Surrogate-model predictions

Calculations on O on C's site next to Sn on Si's site in 3C-SiC [F-43m] with ML-HSE06 yield a complex binding energy (O_C (q = 0) + Sn_Si (q = 0) → (O_C–Sn_Si) (q = 0), positive = bound) of 0.98 eV.
With ML-estimated HSE06, we obtain for S on Si's site next to interstitial Mn in diamond cubic Si [Fd-3m] a complex binding energy (EF at midgap, positive = bound) of 1.23 eV.